Estimated by a model fitted to DFT

* wurtzite AlN [P63mc], Cd on Al's site next to interstitial O: ML-estimated hybrid DFT (HSE06) Eb for neutral pair from neutral constituents (positive means attraction) 0.58 eV
* bixbyite diindium trioxide [#206], (Ga(O)–Va(O)) defect complex: ML-hybrid DFT (HSE06) Eb for Ga(O)′ + Va(O)•• → (Ga(O)-Va(O))• (positive means attraction) 1.58 eV
* alpha-quartz silicon(IV) oxide, (Al(Si)–Sc(Si)) defect complex: ML-predicted hybrid DFT (HSE06) Eb for Fermi energy at the conduction band edge (positive means attraction) -1.26 eV
* alpha-Al2O3 [R-3c], Ga on Al's site next to interstitial N: ML-predicted hybrid DFT (HSE06) Eb for Ga(Al)× + N(i)• → (Ga(Al)-N(i))• (positive means attraction) 0.15 eV